Surrogate-model predictions

Task: estimate the ML-predicted r2SCAN meta-GGA result for H migration by the interstitial mechanism in TiO2 [P42/mnm] (rutile, charge -1).
Answer: migration barrier 0.79 eV

Task: estimate the ML-estimated r2SCAN meta-GGA result for Si migration by the interstitial mechanism in GaSb [F-43m] (zinc-blende, charge +2).
Answer: migration barrier 0.92 eV